rhombohedral Sn2Ca8Te9 in R-3m, rhombohedral; ML-r²SCAN shifted to the HSE06 gap; efficiency of an ideal solar cell 0.5 μm thick by direct absorption 21 %
rhombohedral Be3V in R-3m, rhombohedral; ML-DFT (r2SCAN); highest phonon frequency 799 cm-1
Hf11Cu9Fe4 in Pmn21; ML-DFT (r2SCAN); resistivity times mean free path along best axis 17 ×10⁻¹⁶ Ω m²
hexagonal GaZnV4C2 in P-6m2, hexagonal; ML-DFT (r2SCAN); mean sound speed 4.9 km/s
rhombohedral GaSn16Ca2 in R3m, rhombohedral; ML-DFT (r2SCAN); resistivity times mean free path along best axis 43 ×10⁻¹⁶ Ω m²
hexagonal Sn3ZnZr5 in P63/mcm, hexagonal; ML-DFT (r2SCAN); interband ε2 (0.5 eV) 47
monoclinic UCa2Cs2S6 in C2/m, monoclinic; ML-r²SCAN + SOC; conduction spin splitting 0 meV
tetragonal Au5V4Mg in P4/mmm, tetragonal; ML-DFT (r2SCAN); cohesive energy with spin-orbit coupling 4.1 eV/atom
Nb3C2O in P-3m1; ML-DFT (r2SCAN); elastic constant (C12) 159 GPa
Li4Sm3Ge4 in Immm; ML-DFT (r2SCAN); resistivity times mean free path along best axis 24 ×10⁻¹⁶ Ω m²
triclinic ZnCaSi3O8 in P-1, triclinic; ML-r²SCAN + SOC; conduction spin splitting 0 meV
rhombohedral ordered Mg0.2Zn0.8F2 in R-3m, rhombohedral; ML-r²SCAN shifted to the HSE06 gap; birefringence at long wavelengths 0.007